sodium uranium bromide Na3UBr7 (space group P1, no. 1) / ML-r2SCAN+U shifted to the HSE06 gap / birefringence at 589 nm: 0.0168
sodium magnesium indium selenide NaMg2InSe4 (space group I-42m, no. 121) / ML-r2SCAN+rVV10 shifted to the HSE06 gap / birefringence at 589 nm: 0.029
alpha-anhydrous magnesium sulfate / ML-r2SCAN shifted to the HSE06 gap / birefringence at 589 nm: 0.0219
Cs4NbBr2O3F13 (space group P-1) / ML-r2SCAN shifted to the HSE06 gap / birefringence at 589 nm: 0.168
Cs5SiP3 (space group Pnma, no. 62) / ML-r2SCAN+rVV10 shifted to the HSE06 gap / birefringence at 589 nm: 0.72
Zn3SrC8O16 (space group P1, no. 1) / ML-r2SCAN shifted to the HSE06 gap / birefringence at 589 nm: 0.236
thallium yttrium neptunium sulfide Tl3Y3NpS8 (space group R-3m, no. 166) / ML-r2SCAN+rVV10 shifted to the HSE06 gap / birefringence at 589 nm: 0.067
Ba3WO6 (space group P1) / ML-r2SCAN shifted to the HSE06 gap / birefringence at 589 nm: 0.0234
MoMnTeO6 (space group P21212, no. 18) / ML-r2SCAN+U+rVV10 shifted to the HSE06 gap / birefringence at 589 nm: 0.189
Mo12H12BBrN8Pb (space group P-1, no. 2) / ML-r2SCAN+rVV10 shifted to the HSE06 gap / birefringence at 589 nm: 0.50
magnesium nickel fluoride MgNiF4 (space group I41md, no. 109) / ML-r2SCAN+U shifted to the HSE06 gap / birefringence at 589 nm: 0.0164
zinc tungsten oxide Zn3WO6 (space group I-42m, no. 121) / ML-r2SCAN+rVV10 shifted to the HSE06 gap / birefringence at 589 nm: 0.0165
sodium uranium tin sulfide Na3USn2S6 (space group C2/m, no. 12) / ML-r2SCAN shifted to the HSE06 gap / birefringence at 589 nm: 0.75
strontium tin iodide SrSnI4 (space group C2/m, no. 12) / ML-r2SCAN+rVV10 shifted to the HSE06 gap / birefringence at 589 nm: 0.107
C12H14Bi4 (space group P-1) / ML-r2SCAN+rVV10 shifted to the HSE06 gap / birefringence at 589 nm: 0.68
MnClF6 (space group P21, no. 4) / ML-r2SCAN+U+rVV10 shifted to the HSE06 gap / birefringence at 589 nm: 0.29
TiTaO4 (space group P1) / ML-r2SCAN+U shifted to the HSE06 gap / birefringence at 589 nm: 0.36
yttrium bismuth oxide YBi3O6 (space group R-3, no. 148) / ML-r2SCAN shifted to the HSE06 gap / birefringence at 589 nm: 0.075
GeMn(SO4)2 (space group P-3m1) / ML-r2SCAN+U shifted to the HSE06 gap / birefringence at 589 nm: 0.0165
rubidium niobium fluoride Rb2NbF7 (space group C2/c, no. 15) / ML-r2SCAN shifted to the HSE06 gap / birefringence at 589 nm: 0.029
Cs2Ag2UTe4 (space group C2/m) / ML-r2SCAN+rVV10 shifted to the HSE06 gap / birefringence at 589 nm: 0.47
HfFr2ClBr5 (space group I4mm, no. 107) / ML-r2SCAN shifted to the HSE06 gap with spin–orbit coupling / birefringence at 589 nm: 0.0155
PuCs2Cl4F2 (space group C2/m, no. 12) / ML-r2SCAN+U shifted to the HSE06 gap / birefringence at 589 nm: 0.106
CoMn3P6Te2O24 (space group P1) / ML-r2SCAN+U shifted to the HSE06 gap / birefringence at 589 nm: 0.183
CaSi6N8 (space group Imm2) / ML-r2SCAN shifted to the HSE06 gap / birefringence at 589 nm: 0.044
Na2SnO3 (disodium tin trioxide) (space group C2/m, no. 12) / ML-r2SCAN shifted to the HSE06 gap / birefringence at 589 nm: 0.044
CsYTe2 (space group P63/mmc) / ML-r2SCAN+rVV10 shifted to the HSE06 gap / birefringence at 589 nm: 0.173
LuBiF7 (space group P21/c) / ML-r2SCAN shifted to the HSE06 gap / birefringence at 589 nm: 0.079
KCdPO4 (space group Pna21) / ML-r2SCAN shifted to the HSE06 gap / birefringence at 589 nm: 0.0109
Zn18H15FN4O2 (space group P-1) / ML-r2SCAN+rVV10 shifted to the HSE06 gap / birefringence at 589 nm: 0.177
francium yttrium cadmium selenide FrYCdSe3 (space group Cmcm, no. 63) / ML-r2SCAN+rVV10 shifted to the HSE06 gap / birefringence at 589 nm: 0.138
KPS2 (space group C2/c, no. 15) / an ML model of an independent-particle absorption spectrum (r2SCAN, shifted to HSE06's gap) / birefringence at 589 nm: 0.38